Rough figures, taken from calculations and perturbed at random.

With the approximate HSE06 functional, the E$_{rel}$ (Al site, In$_{0.5}$Al$_{0.5}$As interior, main interface site = 0) for substitutional B on the Al, Ga or In site at the In$_{0.5}$Al$_{0.5}$As/In$_{0.5}$Ga$_{0.5}$As(001) heterointerface (sheet concentration of 1.44×10¹⁴ atoms/cm²) works out to 0.09 eV.
Result for Zr dissolved in Ti at 550 K, approximate r2SCAN level, free energy of solute segregation to grain boundaries: -0.14 eV.
When H interstitial migration in ordered zinc-blende InGaAs$_{2}$ (+1 charge state) is treated with approximate HSE06, the migration barrier E$_{m}$ in the [0 1 0] direction is about 0.57 eV.
This section concerns ZrSiO$_{4}$(110) [I4$_{1}$/amd]/TlI(010) [Cmcm], whose CBO (ZrSiO$_{4}$ − TlI) in approximate r2SCAN+rVV10 with HSE06 band edges is about 1.12 eV.
System: P incorporated on the N sublattice at the Al$_{0.25}$Ga$_{0.75}$N-on-GaN(0001) interface (sheet concentration of 2.85×10¹⁴ atoms/cm²); functional: approximate HSE06; segregation energy from bulk Al$_{0.25}$Ga$_{0.75}$N: -0.27 eV.
For a MoSTe/MoTeSe van der Waals heterostructure, approximate r2SCAN+rVV10 with HSE06 band edges gives the CBO (MoSTe − MoTeSe) as about 1.37 eV.
